Within ML-r²SCAN+rVV10, tetragonal In8Zn8Sb8Te7Se in I4_1/a is found to have an average phonon wavenumber of 117 cm-1.
Within ML-r²SCAN shifted to the HSE06 gap, tetragonal ZrLi2O3 in P4/mbm is found to have a photon energy hν at the 1 per micron onset of direct absorption of 5.59 eV.
Within ML-r2SCAN, tetragonal Ru2Pd2GaY2La2 in I4mm is found to have an imaginary part of the interband dielectric function at 1 eV of 34.7.
Within ML-r2SCAN, monoclinic AlNiSe4 in P2_1/c (remark: probably metallic, and in good metals electrons carry most of the heat) is found to have an amorphous limit of the lattice thermal conductivity of 0.756 W m-1 K-1.
Within ML-r²SCAN+rVV10, cubic HgBaS2 in Pa-3 is found to have a widest phononic band gap of 71 cm-1.
Within ML-r²SCAN with HSE06's shift, amorphous Y45In29W26 oxynitride with 13% N (remark: a learned potential made the glass; this method failed a lab check) is found to have a refractive index at 633 nm of 2.100.
Zr3NbRu2 in P4/mmm was studied in ML-r2SCAN, where its stiffness matrix element C11 equals 293 GPa.
A neutral In vacancy in Sc4In3Zn in Im-3m was studied in ML-r2SCAN, where its M_tot(with vacancy) − M_tot(pristine) equals 0.005 μ_B.
Within ML-r2SCAN, the neutral V_Ga defect in trigonal BiGaAg2O4 in P-3m1 (Ga-rich) is found to have an unrelaxed formation energy E_f of 9.4 eV.
monoclinic Bi3SbO3 in C2/m was studied in ML-r2SCAN, where its cv at 298 K equals 0.199 J/g·K.
The Cl_O defect in orthorhombic AlZnON in Pmc2_1 was studied in ML-r²SCAN with HSE06 band edges (remark: further charges may be stable), where its Ec − ε(+/0) equals 0.02 eV.
monoclinic Sn2Cu2Sr in C2/m was studied in ML-r2SCAN, where its Debye sound velocity vD equals 2.44 km/s.
YZr3N5 in R3m was studied in ML-r2SCAN, where its volume per atom equals 13.4 Å³/atom.
Within ML-r²SCAN+rVV10, monoclinic AlLi3RbS3 in C2/c (at 300 kelvin) is found to have a phonon frequency below which 50% of the heat is carried of 48.6 cm-1.
Within ML-r²SCAN+rVV10, ZnAs2F12 in P-1 is found to have a highest zone-centre LO frequency of 790 cm-1.
Within ML-r2SCAN, rhombohedral Pd2RhHf4 in R-3m is found to have a transverse elastic wave velocity vt of 1.85 km/s.